Formula, Symmetry, Functional, Interband part of Im ε(ω) at a photon energy of 1.25 eV
rhombohedral Cu10Ga5Al3Si3, R-3m, ML-DFT (r2SCAN), 38.7
orthorhombic RhY2Sb, Amm2, ML-DFT (r2SCAN), 23.3